Estimates, from a fitted model

# ML-estimated thermal conductivity [W/mK]; ML-estimated enthalpy of formation [eV/atom]; ML-estimated highest phonon frequency [cm⁻¹]
Li3SiBi3S3O5 1.21, -1.58, 823
CrHoGd4O9 1.92, -3.58, 686
Yb3Al4.8Cr0.2O12 6.1, -3.58, 861
RbYW2O8 2.81, -2.71, 921
CeSe2O6 (P21/c) 1.78, -1.86, 908
MgTiCs2F8 1.35, -3.54, 632
Pb0.35Bi0.65 7.9, -0.04, 83.0
SiO6Ir2S 8.6, -1.49, 1024
Te6Zn3Ge2 (P-31c) 1.53, -0.34, 254
AgTmS 16.9, -1.28, 279
Nd2CaTe4 1.21, -1.70, 176
Bi2Cs3I6Br3 0.201, -1.12, 170
Cu0.6NiRu0.4As 9.5, -0.26, 284
CaSr2N2 2.43, -0.79, 426
Zr1.064Pr0.056Ir0.98As0.9 (F-43m) 3.26, -1.03, 257
TlAgSe0.94Te0.06 0.228, -0.25, 168